Surrogate-model predictions for materials that may not exist (not calculations)

Calculations on monoclinic SrLaNiRuO₆ (space group Pc, #7) with ML-r2SCAN meta-GGA yield an E_form of -2.36 eV atom⁻¹.

Calculations on P41212 Ti5Si4(001) on P-4m2 CdZnTe2(100) [zincblende (110)] with ML-r²SCAN+rVV10 with HSE06 band edges (remark: this method failed a lab check) yield an n-type barrier height of 0.57 eV.